Surrogate-model predictions for known or invented materials (not simulated directly):

Li2CdSn (Fm-3m, #225) / ML-r2SCAN / electronic density of states at the Fermi level N(EF) 0.295 per eV per atom
Zr2InB (R-3m) / ML-r2SCAN / electronic density of states at the Fermi level N(EF) 0.463 per eV per atom
Ca3Ni7Si2 (R-3m, #166) / ML-r2SCAN / electronic density of states at the Fermi level N(EF) 0.554 per eV per atom
Sr4HfIn4Ag15 (C2/m) / ML-r2SCAN / electronic density of states at the Fermi level N(EF) 0.425 per eV per atom
TaMoIr6 (P-6m2, #187) / ML-r2SCAN / electronic density of states at the Fermi level N(EF) 0.446 per eV per atom
Nb2Ni3Si (P63/mmc, #194) / ML-r2SCAN / electronic density of states at the Fermi level N(EF) 0.678 per eV per atom
ScNi2RhB (P4/mmm, #123) / ML-r2SCAN / electronic density of states at the Fermi level N(EF) 0.595 per eV per atom
Ca3Mg4Pt4 (Immm, #71) / ML-r2SCAN / electronic density of states at the Fermi level N(EF) 0.331 per eV per atom